Task: estimate the ML-r²SCAN+rVV10 result for the Ni(111)/B-terminated Ta2B(001) interface (remark: this method failed a lab check).
Answer: interfacial work of separation 4.91 J/m²

Task: estimate the ML-HSE result for CaTePdO6 [P-31c, trigonal].
Answer: estimated Eg 3.68 eV